Output of a DFT surrogate for materials that may not exist (not first-principles results):

At the ML model of a learned potential level, amorphous 77.3SiO2–22.7Ta2O5 (mol%) shows a dens. of 3.9 g/cc.

At the ML-r2SCAN meta-GGA level, a (10-10)-oriented Mn3Si10 surface (P6_3/mmc) shows a surface energy σ of 1.6 J/m^2.

At the ML-r²SCAN+rVV10 level, SnAgYTe3 (Cmcm) shows a hole effective mass of 0.4 m₀.

At the ML-r²SCAN+rVV10 level, PuAgKSe3 (P2_1/m) shows a modulus of elasticity in shear of 16 GPa.

According to ML-r2SCAN meta-GGA, Al2Ba3F12 (Pnnm) has a static dielectric constant of 9.

At the ML-r2SCAN meta-GGA level, the neutral point defect V_Pt in Pt5Fe (Cmmm) (Pt-rich conditions) shows a defect formation energy of 1.1 eV.

At the ML-r2SCAN meta-GGA level, Sm2Ge2O7 (P2_1/c) shows a modulus of elasticity in shear of 46 GPa.

At the ML-r2SCAN meta-GGA level, the (010) surface of Na2CaMoO4 (Pmn21) shows a VBM depth below vacuum of 2.3 eV.

According to ML-r²SCAN+U, W7RuTi3Mg16O37 (C2/m) has a predicted bandgap of 1.0 eV.

According to ML-r2SCAN meta-GGA, MgLi2GeO4 (Pmn2_1) has a static dielectric constant of 6.0.

According to ML-r2SCAN meta-GGA, Au4Ag5Ga6InLa2 (P4/mmm) has a bulk elastic modulus of 94 GPa.

At the ML-r²SCAN+D3 level, a-Ge23Se27Te50 (remark: a learned potential made the glass) shows a predicted electronic gap not counting tail states of 1.1 eV.

According to ML-r²SCAN+rVV10, a (132)-oriented In2Ag4Sc3 surface (Cccm) has a work function φ of 4.0 eV.

According to ML-r²SCAN+rVV10 with HSE06 band edges, an YB12(100)/MgGeAs2(100) stack (remark: this method failed a lab check) has an n-SBH of 1.0 eV.

According to ML-RPBE, a (11-1)-oriented NbLa5N6 surface (C2/m) has an E_ad of H using RPBE of -0.5 eV.

At the ML-r2SCAN meta-GGA level, Ni3Cu21Mn8Sc7Mg (C2) shows a bulk elastic modulus of 117 GPa.

According to ML-r2SCAN meta-GGA, AuPd3Sn9La5 (R3m) has a bulk elastic modulus of 73 GPa.

According to ML-GGA-PBEsol, Cr2Zr (Fd-3m) has a modulus of elasticity in shear of 56 GPa.

At the ML-r2SCAN meta-GGA level, a (10-11)-oriented Al3CuY3Ge2 surface (P-62m) shows a work function φ of 3.4 eV.

According to ML-r²SCAN with HSE06 band edges, interstitial S in Mg3ZnS4 (Cm) (remark: further charges may be stable) has a (1+/0) donor level above the valence band of 0.7 eV.

According to ML-r²SCAN+rVV10, the Pt(111)/rock salt-type NaCl(110) interface (remark: this method failed a lab check) has a separation work of 0.6 J/m^2.

At the ML-r²SCAN+rVV10 level, a (11-1)-oriented Li2TlS3 surface (Cc) shows a surface energy σ of 0.4 J/m^2.

At the ML model of a dielectric-dependent hybrid with spin–orbit coupling level, the junction between β-AlGaO3 and β-Al0.75In0.25GaO3 on a (010) β-Al0.5Ga1.5O3 substrate (remark: this method failed a lab check) shows a barrier height for holes going from the first layer to the second layer of 0.0 eV.

According to ML-r²SCAN+rVV10, the Mo(111)/single-layer GaSe contact has an ideal work of separation (unrelaxed) of 2.4 J/m^2.

At the ML-r2SCAN meta-GGA level, the neutral point defect V_O in PtCdTeO6 (P-31c) (O-rich conditions) shows a defect formation energy of 2.8 eV.

At the ML-r2SCAN meta-GGA level, largely disordered Ti3Tl on amorphous HfO2 (remark: a learned potential made the glass; this method failed a lab check) shows an eWF of 3.7 eV.

According to ML-RPBE, a (102)-oriented Pt5Zn surface (P4/mmm) has an E_ads of CO (RPBE) of -1.6 eV.

At the ML-r²SCAN+rVV10 with HSE06 band edges level, R-3 MgTiO3(01-12) on I4/mmm Sr2TiO4(001) shows a barrier height for holes going from the film to the substrate of -0.3 eV.

According to ML-r²SCAN+rVV10, the NbGa3(101)/Ti3O(0001) interface (remark: this method failed a lab check) has an ideal work of separation (W_sep) of 4.0 J/m^2.

At the ML-r²SCAN+rVV10 level, the (10-11) surface of Lu2O3 (P-3m1) shows a surface energy σ of 1.4 J/m^2.

According to ML-r²SCAN with HSE06's shift, amorphous 50.5HfO2–39.6ZrO2–9.9Ta2O5 (mol%) (remark: a learned potential made the glass; this method failed a lab check) has a predicted E_Tauc of 5.0 eV.

According to ML-RPBE, a (110)-oriented Ga5V6 surface (C2/c) has an E_ad of O using RPBE of -1.5 eV.